Surrogate-model predictions

α-Al2O3, complex of Ga replacing an Al atom and a Mo atom occupying an Al site by ML-estimated HSE06 (remark: shallow levels aren't counted) → energy of the +1/0 transition below the conduction band bottom 3.72 eV
2H-WSe2 [P63/mmc], F on the Se sublattice as a nearest neighbour of an extra N atom between lattice sites by ML-estimated HSE06 (remark: shallow levels aren't counted) → +1/0 thermodynamic level below the CBM 1.12 eV
MgO [Fm-3m], nearest-neighbour configuration of Zr occupying one Mg site and a vacant O site by surrogate HSE06 (remark: shallow levels aren't counted) → E_C − ε(+3/+2) 4.06 eV
cubic Y2O3 [Ia-3], interstitial O next to interstitial vanadium (V, which isn't a vacancy) by ML-predicted DFT-HSE06 (remark: shallow levels aren't counted) → trap depth Ec − Et (2-/-) 0.55 eV
rhombohedral LaAlO3, 1NN complex of P occupying one O site with the Si-on-Al substitution by ML-estimated HSE06 (remark: shallow levels aren't counted) → ε(+2/0) measured down from the conduction band edge 3.13 eV
bixbyite In2O3, complex of Ba on the In site and S in place of one O atom by ML-predicted HSE06 (remark: shallow levels aren't counted) → +3/+1 thermodynamic level below the CBM 1.2 eV
baddeleyite (ZrO2), nearest-neighbour configuration of Te occupying one O site and the V_Zr defect by ML-estimated HSE06 (remark: shallow levels aren't counted) → transition level below conduction band (-2/-4) 1.85 eV
α-quartz SiO2, O vacancy beside Zn in place of one Si atom by ML-HSE06 (remark: shallow levels aren't counted) → transition level below conduction band (-1/-2) 2.62 eV